Learned estimates of DFT results for possibly hypothetical materials (not first-principles results).

Calculations on Sr$_{2}$Li$_{5}$Ca$_{3}$As$_{3}$N$_{2}$ [P$\bar{1}$] with ML-r²SCAN+rVV10 yield a distance to the next valence band of 0.041 eV.

Calculations on BaI$_{2}$SnSeO$_{3}$ [P1] with ML-r²SCAN+rVV10 yield a distance to the next valence band of 0.345 eV.

With ML-r²SCAN+rVV10, we obtain for Li$_{2}$H$_{14}$C$_{9}$SO$_{11}$ [P1] a distance to the next valence band of 0.181 eV.

With ML-r2SCAN, we obtain for AgSbOSe [Pbcm] a distance to the next valence band of 0.015 eV.

Calculations on Y$_{2}$SbW$_{4}$AuO$_{19}$ [P$\bar{1}$] with ML-r2SCAN yield a distance to the next valence band of 0.040 eV.

With ML-r2SCAN, we obtain for Li$_{8}$SiAs$_{6}$ [Pmn2$_{1}$] a distance to the next valence band of 0.014 eV.

With ML-r²SCAN+rVV10, we obtain for LiH$_{2}$I [Cmcm] a distance to the next valence band of 0.021 eV.

With ML-r²SCAN+rVV10, we obtain for Rb$_{2}$LiCaF$_{5}$ [Cmc2$_{1}$] a distance to the next valence band of 0.000 eV.